compound; symmetry; system; theory; remark; result
Rh3Ge2Si; #191; -; ML-DFT (r2SCAN); -; formation energy -0.50 eV atom⁻¹
Lu2Zr3S9; R-3m; -; ML-HSE06 with spin-orbit coupling where it matters, averaged at 300 K, over all directions; -; average hole effective mass (HSE06) 0.83 m₀
LuTaO4; I41/a; interstitial Ag, in the growth that favours it most; ML-r²SCAN with HSE06 band edges; further charges may be stable; formation energy (EF = Eg/2) 4.75 eV
WNbTlO6; #74; vacancy on the niobium sublattice (V(Nb)), in the growth regime where the defect forms most readily; ML-r²SCAN with HSE06 band edges; further charges may be stable; formation energy (EF = Eg/2) 4.63 eV